| formula | theory | remark | n-type barrier height [eV] |
|---|---|---|---|
| 1L-WSe2 contacted by Pt(111) | ML-r2SCAN+rVV10 with HSE06 band edges | this method failed a lab check | 1.17 |
| 1L-phosphorene contacted by Sn(100) | ML-r2SCAN+rVV10 with HSE06 band edges | this method failed a lab check | 0.45 |
| 1L-GaTe contacted by HfSiS | ML-r2SCAN+rVV10 with HSE06 band edges | this method failed a lab check | 1.14 |
| 1L-PtS2 contacted by RhTe2 | ML-r2SCAN+rVV10 with HSE06 band edges | this method failed a lab check | 0.88 |
| 1L-h-BN contacted by Cd(10-10) | ML-r2SCAN+rVV10 with HSE06 band edges | this method failed a lab check | 2.71 |
| 1L-SnSe2 contacted by Bi(01-12) | ML-r2SCAN+rVV10 with HSE06 band edges | this method failed a lab check | 0.12 |
| 1L-GaSe contacted by Rh(110) | ML-r2SCAN+rVV10 with HSE06 band edges | this method failed a lab check | 1.02 |
| 1L-ZrS2 contacted by Ag(100) | ML-r2SCAN+rVV10 with HSE06 band edges | this method failed a lab check | 0.31 |
| 1L-PtTe2 contacted by TiTe2 | ML-r2SCAN+rVV10 with HSE06 band edges | this method failed a lab check | 0.84 |
| 1L-SnSe contacted by ZrSiTe | ML-r2SCAN+rVV10 with HSE06 band edges | this method failed a lab check | 1.42 |
| 1L-ZrNCl contacted by Cr(100) | ML-r2SCAN+rVV10 with HSE06 band edges | this method failed a lab check | -0.17 |
| 1L-SnSe2 contacted by PtTe2 | ML-r2SCAN+rVV10 with HSE06 band edges | this method failed a lab check | 0.15 |
| 1L-GeSe contacted by Td-MoTe2 | ML-r2SCAN+rVV10 with HSE06 band edges | this method failed a lab check | 1.50 |
| 1L-ZrNCl contacted by ZrSiTe | ML-r2SCAN+rVV10 with HSE06 band edges | this method failed a lab check | 0.34 |
| monolayer Bi2Se3 on PtTe | ML-r2SCAN+rVV10 with HSE06 band edges | this method failed a lab check | -0.49 |
| monolayer SnSe2 on NiAl(110) | ML-r2SCAN+rVV10 with HSE06 band edges | this method failed a lab check | 0.36 |